Rough figures, taken from calculations and perturbed at random

Calculations on the 1NN complex of the Hf_Al substitutional defect with the O vacancy in α-Al2O3 with approximate HSE06 yield a Fermi-level-dependent binding energy at the valence band's top of -0.77 eV.

Calculations on Mg on Hf's site next to interstitial Li in monoclinic HfO2 with approximate HSE06 yield a fixed-charge binding energy (q = -1) of 1.28 eV.

With approximate HSE06, we obtain for B on Al's site next to Hf on Al's site in wurtzite AlN (space group P63mc) an energy lowering upon pairing, B_Al(0) + Hf_Al(0) → B_Al–Hf_Al(0) of 0.13 eV.